Surrogate-model predictions

P63/mmc Lu(10-10) on P42/mnm IrO2(101) by surrogate r2SCAN+rVV10 => work of separation 6.13 J/m²
MgCu2-type ScNi2 (100)/tetragonal Nb4O5 (100) interface by surrogate r2SCAN+rVV10 => work of separation 4.2 J/m²
cubic YSb (100)/tetragonal MnF2 (100) interface by surrogate r2SCAN+rVV10 (remark: this method failed a lab check: work of separation) => work of separation 0.97 J/m²
Pm-3m NbO(100) on P4/mmm FePt(001) by surrogate r2SCAN+rVV10 => work of separation 4.74 J/m²
I-42m Cu2CdGeTe4(103) on P42/nmc ZrO2(101) by surrogate r2SCAN+rVV10 => work of separation 0.46 J/m²
P42/n Hf3Ge(110) on Pm-3m YbIn(100) by surrogate r2SCAN+rVV10 => work of separation 3.23 J/m²
body-centered cubic K (100)/tetragonal TiAlN2 (001) [rock salt (100)] interface by surrogate r2SCAN+rVV10 => work of separation 0.39 J/m²
Pnma Ru2Si(001) on Fm-3m LiF(100) by surrogate r2SCAN+rVV10 (remark: this method failed a lab check: work of separation) => work of separation 0.3 J/m²